Surrogate-model predictions

Crystal, Space group, System, Theory, Remark, Result
bixbyite In2O3, Ia-3, calcium–vacancy complex (Ca_In–V_O), ML-predicted HSE06 hybrid DFT, -, association energy for neutral pair from neutral constituents (energy released on pairing) 2.93 eV
WC-type TaN, -, diffusion of the Co_N-V_N complex, estimated r2SCAN meta-GGA, -, migration barrier 4.74 eV
beta-Si3N4, P63/m, Ba on Si's site next to interstitial Si, estimated HSE06 hybrid DFT, -, association energy for Ba_Si^{-2} + Si_i^{+2} -> (Ba_Si-Si_i)^{0} (energy released on pairing) 4.15 eV
corundum (Al2O3), -, boron–gallium complex (B_Al–Ga_Al), ML-predicted HSE06 hybrid DFT, shallow levels aren't counted, (-4/-2) CTL below the CBM 0.17 eV